To the reader: each result here is what a machine-learned model estimates the named functional would give, not a calculation or measurement. Some random noise has been added.

This section concerns a single Nb interstitial at the boundary between Si(111) and a film of W (remark: an idealized interface), whose interface segregation energy (referenced to the dopant inside the semiconductor, negative if the best interface site attracts it) in ML-predicted r2SCAN is -1.6 eV.
Property: best-site segregation energy (interface minus semiconductor interior); system: the Ti/SiGe(110) heterointerface hosting the N_Si substitutional defect (remark: an idealized interface); ML-predicted r2SCAN value: about -3.6 eV.
According to ML-predicted r2SCAN, the solute segregation energy (energy with the dopant at its preferred interface site less that with it in the semiconductor) for As substituting for Si at the interface between Ag and Si(110) (remark: an idealized interface) equals -1.20 eV.
The ML-predicted r2SCAN value of the bulk-to-interface transfer energy (dopant energy at the best interface site minus that in the semiconductor) for Zr5Ge3 on Si(001) with P on a host lattice site at the interface (remark: an idealized interface) is -1.4 eV.
In the case of VCoSi on SiGe(110) with Be substituting for Si at the interface (remark: an idealized interface), the segregation energy (energy change on moving the dopant from inside the semiconductor to its most stable interface site) from ML-predicted r2SCAN is about -0.5 eV.
At the ML-predicted r2SCAN level, the interface segregation energy for interstitial vanadium sitting between the amorphous HfO1.22N0.52 film and the SiGe(001) surface (remark: an idealized interface; a learned potential made the glass) is about -1.5 eV.
For Cl at an interstitial site at the plane of contact between NiP and Si(110) (remark: an idealized interface), the dopant segregation energy (best interface site relative to the semiconductor interior, negative if the interface is preferred) expected from ML-predicted r2SCAN is -1.56 eV.
Density functional theory with ML-predicted r2SCAN puts the interfacial segregation energy for Ga substituting for Ge in the interfacial region of ZrGe2/Ge(111) (remark: an idealized interface) at -0.6 eV.
